Predictions of a model fitted to DFT for known or invented materials (not calculations):

Compound & Theory & Remark & Dens. [g/cm³] \\
\hline
amorphous Hf60Zn40 oxide & ML-r2SCAN+rVV10 & a learned potential made the glass & 8.33 \\
a-Ta$_{0.85}$Si$_{0.15}$ & ML-DFT (r2SCAN) & a learned potential made the glass & 14.94 \\
melt-quenched amorphous Al$_{0.41}$Ca$_{0.32}$Si$_{0.27}$O$_{1.48}$ & ML-r2SCAN+rVV10 & a learned potential made the glass & 2.82 \\
melt-quenched amorphous silicon germanium oxynitride (Si$_{0.85}$Ge$_{0.15}$O$_{0.332}$N$_{1.112}$) & ML-r2SCAN+rVV10 & a learned potential made the glass & 3.21 \\